Task: estimate the ML-r2SCAN result for V_O⁰ in Cs5InMo4O16 (C2/c).
Answer: ΔM_tot per vacancy -0.002 Bohr magnetons

Q: What does ML-r2SCAN give for V_Ag⁰ in Y3AgGa12 (P4/mmm)?
A: The ΔM_tot per vacancy is 0.002 Bohr magnetons.

Q: What does ML-r2SCAN give for V_N⁰ in Sn5N4H8 (P-1)?
A: The ΔM_tot per vacancy is 0.662 Bohr magnetons.

Q: What does ML-r2SCAN give for V_C⁰ in Sm2Mo2C3 (P21/c) (remark: 4f moments left out)?
A: The ΔM_tot per vacancy is 0.000 Bohr magnetons.

Task: estimate the ML-r2SCAN result for V_Zr⁰ in ZrO2 (zirconium(IV) oxide) (P21/c).
Answer: ΔM_tot per vacancy 0.015 Bohr magnetons

Q: What does ML-r2SCAN give for V_Hf⁰ in HfBeGa (P63/mmc)?
A: The ΔM_tot per vacancy is -0.004 Bohr magnetons.

Task: estimate the ML-r2SCAN result for a neutral O vacancy in Ba2AlNbO6 (Fm-3m).
Answer: ΔM_tot per vacancy 0.006 Bohr magnetons

Q: What does ML-r2SCAN give for a neutral O vacancy in CaGa2O4 (Fd-3m)?
A: The ΔM_tot per vacancy is -0.002 Bohr magnetons.

Q: What does ML-PBEsol give for V_Pt⁰ in ScPt5Zn (P4/mmm)?
A: The ΔM_tot per vacancy is 0.002 Bohr magnetons.

Q: What does ML-r2SCAN give for V_Rh⁰ in Zr4Rh7As6 (Im-3m)?
A: The ΔM_tot per vacancy is 0.001 Bohr magnetons.

Q: What does ML-r2SCAN give for V_O⁰ in RaNbO3 (Pm-3m)?
A: The ΔM_tot per vacancy is 0.007 Bohr magnetons.

Q: What does ML-r2SCAN give for a neutral N vacancy in Hf4NiN2 (Cmcm)?
A: The ΔM_tot per vacancy is 0.002 Bohr magnetons.

Q: What does ML-r2SCAN+U give for V_O⁰ in Gd2MgO4 (Pnma)?
A: The ΔM_tot per vacancy is 0.002 Bohr magnetons.

Q: What does ML-r2SCAN+U give for V_O⁰ in Al2WO6 (P42/mnm)?
A: The ΔM_tot per vacancy is 1.609 Bohr magnetons.

Task: estimate the ML-r2SCAN result for V_Pd⁰ in ZrAuPd2 (Fm-3m).
Answer: ΔM_tot per vacancy 0.001 Bohr magnetons

Task: estimate the ML-r2SCAN+rVV10 result for V_S⁰ in Ca12Mg6Sb4P2S9 (C2/m).
Answer: ΔM_tot per vacancy 0.001 Bohr magnetons

Q: What does ML-r2SCAN give for V_O⁰ in Li2BiO4 (I41/a)?
A: The ΔM_tot per vacancy is -0.031 Bohr magnetons.

Task: estimate the ML-r2SCAN result for a neutral P vacancy in InP2S6 (R3).
Answer: ΔM_tot per vacancy 0.677 Bohr magnetons

Q: What does ML-r2SCAN give for V_O⁰ in Sr10Mg6Ag3Ir3O28 (P21/c)?
A: The ΔM_tot per vacancy is 0.024 Bohr magnetons.

Q: What does ML-r2SCAN give for V_Dy⁰ in Dy2Pd2Pb (P4/mbm) (remark: 4f moments left out)?
A: The ΔM_tot per vacancy is 0.002 Bohr magnetons.

Task: estimate the ML-r2SCAN result for a neutral Zn vacancy in Zn7Ga6 (R-3m).
Answer: ΔM_tot per vacancy 0.007 Bohr magnetons

Task: estimate the ML-r2SCAN result for V_Cu⁰ in fcc copper.
Answer: ΔM_tot per vacancy 0.005 Bohr magnetons

Task: estimate the ML-r2SCAN result for V_Se⁰ in KBa4SiSe4 (I-4).
Answer: ΔM_tot per vacancy 0.005 Bohr magnetons

Q: What does ML-r2SCAN+U give for V_O⁰ in LiMg3FeO5 (Cm)?
A: The ΔM_tot per vacancy is 0.008 Bohr magnetons.